These calculated values have been blurred a little, so none is exact.

The approximate r2SCAN with HSE06 band edges number for the hole barrier of PdGe/Ga2AsSb(001) (remark: this method failed a lab check: a barrier's change between two contacts on one III–V crystal; this method failed a lab check: a barrier's change between two nitrides or other such compounds on Si or Ge) is about -0.15 eV.
Property: hole barrier; system: an ErSb(100) contact to BaZrO3(100) (remark: this method failed a lab check: a barrier's change between two metals on one substrate; 4f levels left out); approximate r2SCAN+rVV10 with HSE06 band edges value: 4.39 eV.
Turning to Ba/AlGaSb2(001) (remark: this method failed a lab check: a barrier's change between two contacts on one III–V crystal; this method failed a lab check: a barrier's change between two nitrides or other such compounds on Si or Ge), the approximate r2SCAN with HSE06 band edges hole barrier amounts to 1.13 eV.
For the hole barrier of Au3Cu on ZnO(000-1) (remark: this method failed its lab check), approximate r2SCAN with HSE06 band edges yields about 1.84 eV.
System: a-Al2O3 with a crystalline Hf3ZrC4 overlayer, interfacial oxygen 2 nm⁻² (remark: a learned potential made the glass; doubtful); functional: approximate r2SCAN with HSE06 band edges; hole barrier: 3.22 eV.
Modelling a Cr3C2(001) contact to LaP(100) (remark: this method failed a lab check: a barrier's change between two metals on one substrate) with approximate r2SCAN+rVV10 with HSE06 band edges, one finds that the hole barrier is about 0.19 eV.
The short answer is that the approximate r2SCAN with HSE06 band edges hole barrier for a-Al2O3 with a crystalline Nb3ZrN4 overlayer, interfacial oxygen 4.5 nm⁻² (remark: a learned potential made the glass; doubtful) is about 3.5 eV.
The predicted hole barrier for a MoP(10-11) contact to As2Se3(010) (remark: this method failed a lab check: a barrier's change between two metals on one substrate), using approximate r2SCAN+rVV10 with HSE06 band edges, is 0.99 eV.
For reference, the approximate r2SCAN with HSE06 band edges hole barrier for YCu5 on Ge(111) (remark: this method failed its lab check) is 0.12 eV.
The entry for ScB12/3C-SiC(110) (remark: this method failed its lab check) records the approximate r2SCAN with HSE06 band edges hole barrier as 1.5 eV.
The approximate r2SCAN with HSE06 band edges result for the hole barrier of PdSn4/4H-SiC(000-1) (remark: this method failed its lab check) is about 0.96 eV.
For a Pd(100) contact to In2O3(100) (remark: this method failed a lab check: a barrier's change between two metals on one substrate), the hole barrier expected from approximate r2SCAN+rVV10 with HSE06 band edges is about 2.7 eV.
The hole barrier that approximate r2SCAN with HSE06 band edges assigns to a-ZrO2 with a Sn3Ti overlayer (remark: a learned potential made the glass; doubtful) is 3.6 eV.
Question: For Nb6C5/diamond(110) (remark: this method failed its lab check), what is the hole barrier in approximate r2SCAN with HSE06 band edges? Answer: 1.07 eV.
In the case of TaB2/GaN(000-1) (remark: this method failed its lab check), the hole barrier from approximate r2SCAN with HSE06 band edges is 2.58 eV.
